Estimates for ideal, clean interfaces

orthorhombic IrGe(011)/β′-NbRu(110) junction
functional: estimated r2SCAN+rVV10
interface separation energy: 4.1 J/m^2

fcc nickel(110)/monoclinic bismuth dioxide (100) junction
functional: estimated r2SCAN+rVV10
remark: this method failed a lab check: work of separation
interface separation energy: 1.7 J/m^2